Machine-learning estimates for known or invented materials (not simulated directly).

Calculations on S vacancy in AgFe3S5 (P21) with ML-HSE (remark: further charges may be stable) yield a transition level above valence band (0/-1) of 1.4 eV.

Calculations on Be2AuAlSe4 (Pm) with ML-r²SCAN yield an electronic permittivity by r2SCAN of 6.7.

Calculations on Cu$_{2}$MgSi (Fm$\bar{3}$m) with ML-r²SCAN yield a resistivity at 300 K of 10 μΩ cm.

Calculations on HgMg$_{2}$YNaS$_{5}$ (Cc) with ML-r²SCAN+rVV10, quasi-harmonic to first order yield a mean linear thermal expansion at 300 K by r2SCAN of 9 10⁻⁶/K.

Calculations on the interface of YScO$_{3}$ with AgNb$_{0.75}$Ta$_{0.25}$O$_{3}$ on Y$_{0.5}$Bi$_{0.5}$Ga$_{0.25}$Lu$_{0.75}$O$_{3}$(001) with an ML model of a dielectric-dependent hybrid+SOC (remark: this method failed a lab check) yield a hole barrier from the first layer into the second of -0.8 eV.

Calculations on Ba3CaGa3 (C2/m) with ML-r²SCAN yield a shear modulus of 11 GPa.

With ML-r²SCAN+rVV10, quasi-harmonic to first order, we obtain for BiSb (R3m) a mean linear thermal expansion at 300 K by r2SCAN of 11 10⁻⁶/K.

With ML-GGA-PBEsol, we obtain for Mn$_{29}$S$_{30}$ (Cm) a formation energy of -0.5 eV/atom.